formula  method  remark  work per unit area to separate the interface without relaxation [J/m2]
largely disordered CuZr/amorphous HfSiO₄  ML-DFT (r2SCAN)  a learned potential made the glass  2.8
crystalline TaVN₂/amorphous Al₂O₃  ML-DFT (r2SCAN)  a learned potential made the glass  1.7
W₃Ag/amorphous SiO₂  ML-DFT (r2SCAN)  a learned potential made the glass  0.8
Ga₃Ag/amorphous HfO₂  ML-DFT (r2SCAN)  a learned potential made the glass  0.7
crystalline ReRu/amorphous HfO₂, interfacial oxygen 7 nm⁻²  ML-DFT (r2SCAN)  a learned potential made the glass  1.8
crystalline Nb₃YRe₄/amorphous ZrO₂, interfacial oxygen 4.5 nm⁻²  ML-DFT (r2SCAN)  a learned potential made the glass  3.8
Pt₃Sr/amorphous ZrO₂  ML-DFT (r2SCAN)  a learned potential made the glass  2.1
InTa/amorphous SiO₂  ML-DFT (r2SCAN)  a learned potential made the glass  0.1
VTa/amorphous SiO₂  ML-DFT (r2SCAN)  a learned potential made the glass  2.6
crystalline WNbC₂/amorphous ZrO₂, interfacial oxygen 2 nm⁻²  ML-DFT (r2SCAN)  a learned potential made the glass  3.3
Ni₃Co/amorphous HfO₂  ML-DFT (r2SCAN)  a learned potential made the glass  2.0
NbSi₃/amorphous Al₂O₃  ML-DFT (r2SCAN)  a learned potential made the glass  1.3
AuTc/amorphous ZrO₂  ML-DFT (r2SCAN)  a learned potential made the glass  0.8
largely disordered Hf₃Pt/amorphous HfSiO₄  ML-DFT (r2SCAN)  a learned potential made the glass  3.3
Cd3Sr on amorphous Al2O3  ML-DFT (r2SCAN)  a learned potential made the glass  1.5
Co3W on amorphous Al2O3 with 4.5 O/nm² between them  ML-DFT (r2SCAN)  a learned potential made the glass  2.1
largely disordered Ca₃Sc/amorphous Al₂O₃  ML-DFT (r2SCAN)  a learned potential made the glass  3.6
In3Ta on amorphous Al2O3 with 4.5 O/nm² between them  ML-DFT (r2SCAN)  a learned potential made the glass  2.0
crystalline V₃ScC₄/amorphous Al₂O₃, interfacial oxygen 2 nm⁻²  ML-DFT (r2SCAN)  a learned potential made the glass  2.9
crystalline Zr3Hf on amorphous ZrO2 with 4.5 O/nm² between them  ML-DFT (r2SCAN)  a learned potential made the glass  3.7
Tc₃Cd/amorphous Al₂O₃, interfacial oxygen 4.5 nm⁻²  ML-DFT (r2SCAN)  a learned potential made the glass  2.0
Au₃Ru/amorphous HfO₂  ML-DFT (r2SCAN)  a learned potential made the glass  0.7
Rh₃Nb/amorphous ZrO₂  ML-DFT (r2SCAN)  a learned potential made the glass  2.3
In₃Cu/amorphous SiO₂  ML-DFT (r2SCAN)  a learned potential made the glass  0.0